| Crystal | Space group | Case | Functional | Remark | Result |
|---|---|---|---|---|---|
| Au(001) on LaOBr(001) (matlockite structure) | - | - | ML-r²SCAN+rVV10 with HSE06 band edges | - | Schottky barrier Φn 1.94 eV |
| amorphous GeN:H (29 at.% Ge, 40 at.% N and 31 at.% H, 1.981 g/cc) | - | - | ML-r²SCAN+rVV10 | a learned potential made the glass | energy of formation -0.26 eV/atom |
| Mo(110)–diamond-structured C(110) interface | - | - | ML-r²SCAN+rVV10 with HSE06 band edges | - | Schottky barrier Φn 4.14 eV |
| Pd5Cs | P-62m, #189 | neutral vacant Cs site, Cs-rich | ML-DFT (r2SCAN) | - | E_f 2.21 eV |
| Sr4N2S | Pnma | - | ML-DFT (r2SCAN) | - | static dielectric constant ε0 22.7 |
| Sn4LiTe5 | C2/m, #12 | (001)-oriented surface | ML-r²SCAN+rVV10 | - | surface energy σ 0.35 J/m2 |
| amorphous In38.6Si1.2O60.2 | - | - | ML-r²SCAN+rVV10 | a learned potential made the glass | energy of formation -1.82 eV/atom |
| Ca2LiBrO6 | Fm-3m, #225 | (210)-oriented surface | ML-DFT (r2SCAN) | - | surface energy σ 0.81 J/m2 |
| amorphous Si18.2Nb8.5B7.3Al4.6O33.1N28.2 | - | - | ML-r²SCAN with HSE06's shift | a learned potential made the glass; this method failed a lab check | estimated Tauc bandgap Eg 3.44 eV |
| TaCoIr | P63/mmc | - | ML-DFT (r2SCAN) | - | shear modulus μ 128 GPa |
| Zr2Ca3O7 | I4/mmm, #139 | vanadium incorporated on the Zr sublattice | ML-r²SCAN with HSE06 band edges | further charges may be stable | ε(0/-1) − Ev 3.18 eV |
| GaZnCuSe3 | Cm, #8 | N incorporated on the Se sublattice | ML-hybrid DFT (HSE06) | further charges may be stable | ε(0/-1) − Ev 0.04 eV |
| Al2InZr2 | P4/mbm, #127 | (201)-oriented surface | ML-DFT (r2SCAN) | - | workfunction 4.25 eV |
| Fe(110)–BaO-terminated BaTiO3(001) interface | - | - | ML-r²SCAN+rVV10 | this method failed a lab check | separation work 0.88 J/m2 |
| AlAs0.8125Sb0.1875/GaAs0.8125P0.1875 on In0.125Al0.875P(001) | - | - | ML-HSE06 with spin–orbit coupling | this method failed a lab check | conduction-band offset (second layer minus the first layer) 0.47 eV |
| SrLiPO4 | P6_1, #169 | Fe incorporated on the Li sublattice | ML-r²SCAN with HSE06 band edges | further charges may be stable | ε(0/-1) − Ev 6.22 eV |
| Ta(110)/1L SnSe contact | - | - | ML-r²SCAN+rVV10 with HSE06 band edges | this method failed a lab check | Schottky barrier Φn 0.81 eV |
| CoSi2(110)/1L Bi2Se3 contact | - | - | ML-r²SCAN+rVV10 | - | Wad (unrelaxed) 1.50 J/m2 |
| Sn4Ni15FePt20 | I4/m | - | ML-DFT (PBEsol) | - | bulk modulus K 236 GPa |
| Tl(0001)–LaAlO3(10−14) interface | - | - | ML-r²SCAN+rVV10 with HSE06 band edges | - | Schottky barrier Φn 1.26 eV |
| amorphous TiGeTeSe (atomic ratio Ti:Ge:Te:Se = 36:18:41:5) | - | - | ML-DFT (r2SCAN) | a learned potential made the glass | total dielectric constant (electronic + ionic) 21.4 |
| ZnAuBa4 | P4/mmm, #123 | (102)-oriented surface | ML-DFT (PBEsol) | - | workfunction 2.51 eV |
| amorphous SiAsSe (atomic ratio Si:As:Se = 14:7:79) | - | - | ML-r²SCAN+D3 | a learned potential made the glass | estimated band gap excluding tail states 1.83 eV |
| Ni3CoCa2P4 | P-4m2, #115 | - | ML-DFT (r2SCAN) | - | plasma energy ħω_p 3.46 eV |
| Bi3Ni2 | P6_3/mmc, #194 | (10-10)-oriented surface | ML-DFT (r2SCAN) | - | surface energy σ 0.50 J/m2 |
| Ni6Nb6Ge3C4 | P4mm, #99 | (103)-oriented surface | ML-RPBE | - | OH adsorption energy using the revised PBE functional of Hammer, Hansen and Nørskov -1.21 eV |
| Pu6Te3Ir2Pt4Se3 | C2/m | (001) surface | ML-r²SCAN+rVV10 | - | workfunction 4.57 eV |
| PdCoO2(0001) [R-3m] on top of ScAl3N4(010) [Cm] [wurtzite (11-20)] | - | - | ML-r²SCAN+rVV10 with HSE06 band edges | this method failed a lab check | Schottky barrier Φn 2.78 eV |
| KF(100) [Fm-3m]/ZrO2(111) [Fm-3m], coincidence cell 2 | - | - | ML-r²SCAN+rVV10 with HSE06 band edges | - | valence-band offset (film minus the substrate) -1.50 eV |
| LaNbP2O12Cr | Cc, #9 | - | ML-DFT (r2SCAN) | - | E_form -2.63 eV/atom |
| Sr2UO10As2 | C2/m, #12 | - | ML-DFT (r2SCAN) | - | effective mass (holes) 6.0 m0 |
| amorphous Ge18S36Se46 | - | - | ML-DFT (r2SCAN) | a learned potential made the glass | total dielectric constant (electronic + ionic) 6.40 |